Estimates from a network trained on simulations for real and hypothetical materials.

[ML-r2SCAN+rVV10 with HSE06 band edges] Cr(100)/1L PtS2 junction (remark: this method failed a lab check): Schottky barrier Φ_n = 1.89 eV
[ML-r2SCAN+rVV10] amorphous Ge98N2 oxynitride with 43% N (remark: a learned potential made the glass): modulus of elasticity = 83 GPa
[ML-r2SCAN+U] triclinic Y11GeW12O48 (P1, triclinic): ΔH_f = -2.84 eV atom⁻¹
[ML-r²SCAN] tetragonal Ga (I4/mmm, tetragonal), dilute Co solute: solution energy relative to the elemental solute = 0.36 eV